Wherever a method is named below, the value is a machine-learned estimate of what it would give, not a calculation or measurement. Some random noise has been added.

Result for silicon-site gold complexed with silicon-site boron in β-Si3N4, estimated hybrid DFT (HSE06) level, association energy (neutral defects, positive if bound): 1.89 eV.
Checked the estimated hybrid DFT (HSE06) interstitial detachment energy (cost of moving the added interstitial far from the cluster, all species neutral) for an extra sulfur atom between lattice sites trapped by a dopant-vacancy complex of composition Ga2V in diamond-cubic Ge (Fd-3m) and got 4.7 eV.
Within estimated r²SCAN+rVV10, the work of adhesion (energy per area to part the interface into relaxed surfaces, leaving the impurity where the energy is lower) for the W(110)/MgO(001) stack with oxygen at a dose of 4.5e14 cm^-2 between the layers (remark: this method failed a lab check: a work of adhesion's change between two substrates) comes to 1.1 J/m^2.
Estimated hybrid DFT (HSE06) puts the binding energy (neutral defects, energy cost of separating the pair) for a pair made of a substitutional Hf atom and interstitial N in elemental silicon-I at 2.0 eV.
The estimated DFT (r2SCAN) functional places the work of separation after relaxation for TiAl(101) on baddeleyite-type HfO2(-111) with a sheet density of 7.6e14 nitrogen atoms per cm² where the two meet (remark: not checked against measurements) at 1.2 J/m^2.
According to estimated hybrid DFT (HSE06), the total complex binding energy (summed formation energies of the neutral constituents minus that of the neutral cluster) for a vacancy decorated with two Mg and two Zn on adjacent substitutional sites in α-Ge equals 3.8 eV.
We report the estimated hybrid DFT (HSE06) association energy (neutral defects, positive = bound) for interstitial Al next to interstitial Co in diamond cubic Si (Fd-3m) as about 1.6 eV.
The estimated hybrid DFT (HSE06) result for the binding energy (neutral pair from neutral constituents, positive means attraction) of the Hf(Si)-Sb(Si) complex in zinc-blende Si0.5Ge0.5 (F-43m, an ordered alloy) is 0.4 eV.
Within the estimated DFT (r2SCAN) approximation, the segregation energy (best interface site versus semiconductor bulk, negative values favour pile-up) for a single zinc atom replacing Si in the interfacial region of YAs/SiGe(100) (remark: an idealized interface) takes the value about -2.1 eV.
The interstitial-to-cluster binding energy obtained with estimated hybrid DFT (HSE06) for the defect in diamond cubic Si (Fd-3m) made by adding a single titanium interstitial to the vacancy-centred N4V cluster (remark: all defects neutral) is 0.38 eV.
In estimated hybrid DFT (HSE06), the complex binding energy for neutral defects (> 0 is attractive) associated with Al_i-Ru_Si in zinc-blende SiGe (F-43m, modeled as an ordered alloy) is about 2.6 eV.
The estimated DFT (r2SCAN) functional places the interface segregation energy (lowest-energy interface site minus semiconductor bulk site) for one tellurium atom in place of a host Ge atom where HfRh meets Ge(100) (remark: an idealized interface) at -1.9 eV.
Note that the estimated DFT (r2SCAN) work of separation after relaxation for the interface between Cr(110) and Na2O(111) containing nitrogen at 7.7 atoms per nm² (remark: not checked against measurements) is 0.5 J/m^2.
The association energy (energy cost of separating the pair) for neutral defects obtained with estimated hybrid DFT (HSE06) for Si on O's site next to W on Ge's site in alpha-quartz GeO2 (P3121) is about -0.53 eV.
Estimated hybrid DFT (HSE06) association energy (isolated defects minus complex) for neutral pair from neutral constituents for Cr replacing Ge complexed with an interstitial Hf atom in zinc blende GeSi (ordered alloy structure): about 2.2 eV.
